Approximate values from a learned model for materials that may not exist:

| Crystal | Symmetry | Case | Theory | Remark | Result |
|---|---|---|---|---|---|
| MnNb | Pm-3m, cubic | - | ML-r2SCAN meta-GGA | - | ħω_p 5.02 eV |
| AlB7SbAs7 | R3 | - | ML-r2SCAN meta-GGA | - | formation energy -0.04 eV per atom |
| amorphous Co71B22Nb3Fe4 | - | - | ML-r2SCAN meta-GGA | a learned potential made the glass; the modulus is about 15% above a fully relaxed glass's | Young's modulus 186 GPa |
| CaF$_{2}$(110) with a Rh(001) overlayer | - | - | ML-r2SCAN+rVV10 with HSE06 band edges | - | Schottky barrier to the conduction band 4.57 eV |
| Ti$_{2}$SbV | Imm2, orthorhombic | - | ML-r2SCAN meta-GGA | - | modulus of rigidity (G) 54 GPa |
| a-Se-As-Te-Si (25 at.% As, 25 at.% Te and 13 at.% Si, balance Se) | - | - | ML-r2SCAN+D3 | a learned potential made the glass | ΔE$_{form}$ -0.08 eV per atom |
| Be$_{3}$Si$_{2}$O$_{7}$ | R32, rhombohedral | - | ML-r2SCAN meta-GGA | - | ion-clamped dielectric constant 2.45 |
| amorphous lutetium germanium silicon oxide (Lu$_{0.68}$Ge$_{0.23}$Si$_{0.09}$O$_{1.66}$) | - | - | ML-r2SCAN+rVV10 | a learned potential made the glass | Young's modulus 106 GPa |
| CuZn(110)/ML PtTe$_{2}$ junction | - | - | ML-r2SCAN+rVV10 with HSE06 band edges | this method failed a lab check | Schottky barrier to the conduction band 0.75 eV |
| CaIBr | Pnma | - | ML-HSE06 hybrid DFT | - | ion-clamped dielectric constant 3.41 |
| K3Ca2VO6 | C2/m | (101) surface | ML-r2SCAN meta-GGA | - | IP 3.41 eV |
| Amm2 KNbO3(010) on P-4m2 InGaAs2(100) [zincblende (110)] | - | - | ML-r2SCAN+rVV10 with HSE06 band edges | - | valence-band edge of the film above that of the substrate -3.60 eV |
| Ag$_{2}$Cu$_{3}$Ga$_{3}$P$_{2}$Se$_{14}$ | P-6m2, hexagonal | V$_{Cu}$ | ML-r2SCAN with HSE06 band edges | further charges may be stable | acceptor ionization energy (0/-1) 0.16 eV |
| SrNi2GeO | Ibam | - | ML-r2SCAN+rVV10 | - | formation energy -1.10 eV per atom |
| two-layer HfTiTe$_{4}$ slab | - | - | ML-r2SCAN+rVV10 | this method failed a lab check | work of separation 0.338 J/m² |
| Cr$_{5}$Si$_{4}$S | R-3m, rhombohedral | - | ML-r2SCAN meta-GGA | - | electrical resistivity at 300 K 61 uOhm cm |
| Ba$_{4}$AlSi$_{4}$Pd$_{3}$(11-20) surface | R3m, rhombohedral | - | ML-r2SCAN meta-GGA | - | electron work function 2.92 eV |
| a-SiYON (20.5 at.% Si, 18.9 at.% Y, 43 at.% O and 17.6 at.% N) | - | - | an ML model of a learned potential | - | density ρ 4.04 g cm⁻³ |
| NaAg5F6 | C2/m | - | ML-r2SCAN meta-GGA | - | estimated energy band gap 0.49 eV |
| CoFe$_{4}$Zn$_{16}$Sc$_{3}$O$_{28}$ | P6$_{3}$/mmc, hexagonal | - | ML-r2SCAN+U | - | m$_{h}$ 4.6 m_e |
| bcc tungsten | - | isolated Nb solute atom | ML-r2SCAN meta-GGA | - | dissolution energy from the elemental solute -0.31 eV |
| HfAg$_{2}$S$_{2}$ | P2$_{1}$/m, monoclinic | neutral V$_{Ag}$, in the silver-rich limit | ML-r2SCAN meta-GGA | - | E$_{form}$ 0.04 eV |
| AlGaTe$_{3}$ | Cc, monoclinic | Mg$_{Al}$ | ML-r2SCAN+rVV10 with HSE06 band edges | further charges may be stable | acceptor ionization energy (0/-1) 0.11 eV |
| Si$_{2}$H$_{2}$Se$_{3}$ | P6$_{1}$, hexagonal | - | ML-r2SCAN+rVV10 | - | bulk modulus B 11.9 GPa |